Properties predicted by machine learning for known or invented materials

According to ML-r2SCAN meta-GGA, a neutral Sc vacancy in Sc3AgAu2 in P4/mmm (Sc-rich) has a formation energy E_f of 1.91 eV.

At the ML-r2SCAN meta-GGA level, a neutral Ni vacancy in PtNi3 in Pm-3m (Ni-rich) shows a formation energy E_f of 1.20 eV.

According to ML-r²SCAN+U, a neutral missing O atom in Ag2Mg5Si5O16 in P1, triclinic (O-rich conditions) has a formation energy E_f of 4.83 eV.

According to ML-r2SCAN meta-GGA, a neutral missing O atom in Pb4Sn2VSbO13 in P21, monoclinic (O-rich conditions) has a formation energy E_f of 2.59 eV.

At the ML-r²SCANh level, a neutral O vacancy in AgMoAsO6 in P-31c (O-rich) shows a formation energy E_f of 2.35 eV.

According to ML-r2SCAN meta-GGA, a neutral missing O atom in NiSn(AlO3)2 in R-3, rhombohedral (O-rich conditions) has a formation energy E_f of 5.00 eV.

At the ML-r2SCAN meta-GGA level, a neutral missing Fe atom in ZnFe4Ir in P63/mmc, hexagonal (Fe-rich conditions) shows a formation energy E_f of 1.18 eV.

According to ML-r²SCAN+rVV10, a neutral missing Zn atom in MgCdZn2S4 in I-42m, tetragonal (Zn-rich conditions) has a formation energy E_f of 4.82 eV.

At the ML-r2SCAN meta-GGA level, a neutral missing S atom in BaMn3S4 in I-42d, tetragonal (S-rich conditions) shows a formation energy E_f of 3.87 eV.

At the ML-r2SCAN meta-GGA level, a neutral missing Sn atom in Rh2Sn in Fm-3m, cubic (Sn-rich conditions) shows a formation energy E_f of 3.63 eV.

According to ML-r2SCAN meta-GGA, a neutral missing Si atom in V5Si3 in I4/mcm, tetragonal (Si-rich conditions) has a formation energy E_f of 3.07 eV.

According to ML-r2SCAN meta-GGA, a neutral missing Fe atom in FeCuGa in Cmcm, orthorhombic (Fe-rich conditions) has a formation energy E_f of 0.58 eV.

According to ML-r2SCAN meta-GGA, a neutral missing S atom in CdS in F-43m, cubic (S-rich conditions) has a formation energy E_f of 3.01 eV.

According to ML-r²SCAN+U, a neutral missing Cu atom in CuGeO3 in R-3, rhombohedral (Cu-rich conditions) has a formation energy E_f of 4.03 eV.

At the ML-r2SCAN meta-GGA level, a neutral missing O atom in YBiO4 in C2/c, monoclinic (O-rich conditions) shows a formation energy E_f of 1.14 eV.

According to ML-r²SCAN+rVV10, a neutral missing Se atom in AgHgSe in C2/m, monoclinic (Se-rich conditions) has a formation energy E_f of 1.41 eV.

According to ML-r2SCAN meta-GGA, a neutral missing O atom in SrLa2Ga2O7 in I4/mmm, tetragonal (O-rich conditions) has a formation energy E_f of 5.29 eV.

At the ML-r2SCAN meta-GGA level, a neutral missing Ir atom in Ca2IrCu3 in R-3m, rhombohedral (Ir-rich conditions) shows a formation energy E_f of 1.88 eV.

At the ML-r2SCAN meta-GGA level, a neutral missing Zr atom in LaZrHgTl in P-3, trigonal (Zr-rich conditions) shows a formation energy E_f of 0.97 eV.

At the ML-r2SCAN meta-GGA level, a neutral Sm vacancy in Sm3Cd2In11Ni8 in Ibam (Sm-rich) shows a formation energy E_f of 3.27 eV.

At the ML-r2SCAN meta-GGA level, a neutral missing Ag atom in Ba3Mg3Ag6PtAu2 in I-4m2, tetragonal (Ag-rich conditions) shows a formation energy E_f of 0.42 eV.

According to ML-r²SCAN+rVV10, a neutral missing S atom in LiTlCuInS4 in I-4, tetragonal (S-rich conditions) has a formation energy E_f of 1.70 eV.

At the ML-r²SCAN+U level, a neutral missing Fe atom in FeSc4Te7 in P21/m, monoclinic (Fe-rich conditions) shows a formation energy E_f of -0.07 eV.

According to ML-r2SCAN meta-GGA, a neutral missing Ni atom in CoNiP4 in P4/mmm, tetragonal (Ni-rich conditions) has a formation energy E_f of 2.46 eV.

At the ML-r2SCAN meta-GGA level, a neutral Zn vacancy in Cr5Rh6Zn in Immm (Zn-rich) shows a formation energy E_f of 2.51 eV.

At the ML-r²SCAN+U level, a neutral missing Te atom in Al2O2(TeO3) in P21/c, monoclinic (Te-rich conditions) shows a formation energy E_f of 7.12 eV.

According to ML-r²SCAN+rVV10, a neutral S vacancy in Sn2SeS in Cm (S-rich) has a formation energy E_f of 2.35 eV.

At the ML-r2SCAN meta-GGA level, a neutral missing Al atom in Al4CO4 in Cmc21, orthorhombic (Al-rich conditions) shows a formation energy E_f of 9.79 eV.

At the ML-HSE06 hybrid DFT level, a neutral missing S atom in Mg2Cd3S5 in I-4m2, tetragonal (S-rich conditions) shows a formation energy E_f of 3.11 eV.

According to ML-r²SCAN+rVV10, a neutral Se vacancy in CsLuZnSe3 in Cmcm (Se-rich) has a formation energy E_f of 3.35 eV.

At the ML-r²SCAN+rVV10 level, a neutral missing Cs atom in CsTh2Te2S in I41/amd, tetragonal (Cs-rich conditions) shows a formation energy E_f of 1.49 eV.

At the ML-r2SCAN meta-GGA level, a neutral B vacancy in Cs2Ni3BC13Te4 in P-6 (B-rich) shows a formation energy E_f of 3.50 eV.